Surrogate-model predictions

o-hafnium dioxide (space group Pca21), vacancy–W defect pair (V_{O}–W_{Hf}) by ML-estimated HSE06 hybrid DFT → binding energy (positive if they attract) (W_Hf(-4) + v_O(-2) → W_Hf–v_O(-6)) 1.07 eV